In place of calculations or measurements, all entries below give a machine-learned model's estimate of what the named method would yield. Some random noise has been added.

As for Au substituting for Al and a single As atom replacing O in adjacent positions in the Al2O3 (C2/m) lattice, the pair binding energy (energy of the isolated neutral defects minus that of the neutral pair) with ML-HSE06 comes out at about 2.21 eV.
System: an added W atom on top of the layer next to N on the S sublattice in monolayer MoS2; functional: ML-HSE06; neutral-pair binding energy: 2.6 eV.
The short answer is that the ML-HSE06 defect binding energy (pair and separate parts all uncharged, positive means bound) for Be on the Zr sublattice and the C-on-O substitution in adjacent positions in the monoclinic ZrO2 lattice is 3.47 eV.
The ML-HSE06 value of the association energy (energy released on pairing, with all species neutral) for a defect pair in zinc-blende BAs with the Cr_i defect next to interstitial Ni is about 1.0 eV.
ML-HSE06 neutral-pair binding energy for crystalline InGaZnO4, with Ga and Zn ordered in rows with Au at a site normally held by In sitting right next to the V_In defect: 1.2 eV.
The table lists the ML-HSE06 defect-pair binding energy (all species neutral, positive for attraction) for interstitial B adjacent to one Ba atom in place of a host Ge atom in GeO2 (P42/mnm) as 5.29 eV.
Using ML-HSE06, we find that the pair binding energy (energy of the isolated neutral defects minus that of the neutral pair) for the nearest-neighbour pair of the Mg_Ge substitutional defect and a single Si atom replacing Ge in rutile GeO2 is about 0.80 eV.
The ML-HSE06 value of the neutral-pair binding energy for the nearest-neighbour pair of an interstitial S atom and the Bi-on-O substitution in wurtzite BeO is 1.35 eV.
Here the pair binding energy for the nearest-neighbour configuration of a single N atom replacing S and W on the Mo sublattice in monolayer MoS2 (remark: all defects neutral) is given by ML-HSE06 as about 1.0 eV.
With exchange and correlation described by ML-HSE06, the defect-pair binding energy (all species neutral, positive for attraction) for the first-neighbour pair formed by the Te-on-O substitution and the C-on-O substitution in rock-salt MgO is about 1.2 eV.
We consider Si2N2O containing an interstitial Sc atom and one Al atom in an interstitial position as nearest neighbours, for which the ML-HSE06 pair binding strength (energy by which the neutral pair lies below its separate neutral constituents) is about 1.5 eV.
